Approximate values from a learned model.

[an ML model of the study of adsorption in HSE06+D4 (starting from r²SCAN's structures)] Na2ZnSiSe2S2 (C2), (010) surface: adsorption energy of H by HSE06+D4 = 1.6 eV
[ML-RPBE] Sr4ZnAl3 (Pmm2), (010) surface: adsorption energy of CH3 by RPBE = 0.4 eV
[ML-r²SCAN] CoNiB (Pnma), (011) surface: adsorption energy of F by r2SCAN = -1.0 eV
[ML-r²SCAN] Nb2V2N3 (C2/m), (31-1) surface: adsorption energy of H by r2SCAN = -0.6 eV
[ML-RPBE] (100) Mo4InB4 surface (P-4m2, tetragonal): adsorption energy of N by RPBE = -0.8 eV
[ML-r²SCAN] (211) LaIr4Ge2 surface (P42/mnm, tetragonal): adsorption energy of H by r2SCAN = -0.9 eV
[ML-r²SCAN] (001) VNi4Pt surface (P21/m, monoclinic): adsorption energy of NH3 by r2SCAN = -1.0 eV
[ML-RPBE] (111) MnBiGe14 surface (P4/mmm, tetragonal): adsorption energy of N by RPBE = 0.8 eV
[an ML model of the study of adsorption in HSE06 (starting from r²SCAN's structures)] RbInO2 (R-3m), (10-14) surface: adsorption energy of H by HSE06 = 0.1 eV
[ML-BEEF-vdW, on RPBE's structures] (10-13) LuTc2 Laves phase surface: adsorption energy of N by BEEF-vdW = -1.7 eV
[ML-RPBE] Sc2MgGeC (P4/mmm), (100) surface: adsorption energy of Cl by RPBE = -2.5 eV
[ML-RPBE] (10-12) ScFe3Ge2 surface (P63/mmc, hexagonal): adsorption energy of N by RPBE = -1.0 eV
[ML-RPBE] Sn4BiSe3 (Pm-3m), (100) surface: adsorption energy of H by RPBE = 0.5 eV
[ML-r²SCAN] ScRuCuTe (F-43m), (110) surface: adsorption energy of H by r2SCAN = -0.8 eV
[ML-r²SCAN] (10-10) CoRh surface (P-6m2, hexagonal): adsorption energy of H by r2SCAN = -0.6 eV
[an ML model of the study of adsorption in HSE06+D4 (starting from r²SCAN's structures)] Ta3C2S2 (P-3m1), (0001) surface: adsorption energy of H by HSE06+D4 = 0.4 eV
[an ML model of the study of adsorption in HSE06+D4 (starting from r²SCAN's structures)] (110) Nb2MoRu surface (Fm-3m, cubic): adsorption energy of S by HSE06+D4 = -3.4 eV
[an ML model of the study of adsorption in HSE06 (starting from r²SCAN's structures)] (011) ordered Hf2.5Zr2.5Sb6 surface (Pmma, orthorhombic): adsorption energy of O by HSE06 = -2.1 eV
[ML-r²SCAN] Hf7TiAl24 (Cm), (100) surface: adsorption energy of S by r2SCAN = -2.6 eV
[an ML model of the study of adsorption in HSE06 (starting from r²SCAN's structures)] Sn2Bi3P3O18 (C2/m), (100) surface: adsorption energy of H by HSE06 = -2.1 eV
[ML-RPBE] MnTa3Nb6 (P21/m), (31-1) surface: adsorption energy of N by RPBE = -2.3 eV
[ML-RPBE] (001) FeIn2 surface (I4/mmm, tetragonal): adsorption energy of H by RPBE = 0.2 eV
[ML-RPBE] (023) Mg6Ge5 surface (C2/m, monoclinic): adsorption energy of CH3 by RPBE = 0.5 eV
[an ML model of the study of adsorption in HSE06+D4 (starting from r²SCAN's structures)] (130) Mn3Fe2SiC surface (Cmcm, orthorhombic): adsorption energy of CH3 by HSE06+D4 = 0.1 eV
[ML-r²SCAN] (11-20) Pd5Cu2 surface (P31, trigonal): adsorption energy of H by r2SCAN = -0.6 eV
[ML-r²SCAN] Ti (P63/mmc), (30-31) surface: adsorption energy of H by r2SCAN = -1.3 eV
[an ML model of the study of adsorption in HSE06+D4 (starting from r²SCAN's structures)] (30-31) TiTaGeC surface (P-6m2, hexagonal): adsorption energy of F by HSE06+D4 = -2.2 eV
[ML-RPBE] (110) MgCoSiAl surface (F-43m, cubic): adsorption energy of N by RPBE = -0.7 eV
[an ML model of the study of adsorption in HSE06+D4 (starting from r²SCAN+rVV10's structures)] (001) Pt5Au7 surface (C2/m, monoclinic): adsorption energy of CO by HSE06+D4 = -1.0 eV
[ML-r²SCAN] (100) pyrite-type ruthenium diselenide surface: adsorption energy of H by r2SCAN = -0.1 eV
[ML-RPBE] (10-11) yttrium disilicide surface (P6/mmm, hexagonal): adsorption energy of H by RPBE = 0.1 eV
[ML-RPBE] (101) ScNiGe surface (Pnma, orthorhombic): adsorption energy of OH by RPBE = -1.5 eV